Surrogate-model predictions

ML-r²SCAN+rVV10 gives the L12 TmIn3(100)/cubic HfC(100) interface a work of separation (WoS) of 2.27 J/m2.

ML-r²SCAN+rVV10 gives the orthorhombic Ag2BaSnSe4(010)/low-pressure Mg3BN3(10-10) interface a work of separation (WoS) of 0.63 J/m2.

ML-r²SCAN+rVV10 gives P21/m ZrTe3(001) on F-43m CuI(100) (remark: this method failed a lab check: work of separation) a work of separation (WoS) of 0.31 J/m2.

ML-r²SCAN+rVV10 gives the hexagonal WB2(0001)/trigonal HfTe2(0001) interface a work of separation (WoS) of 1.44 J/m2.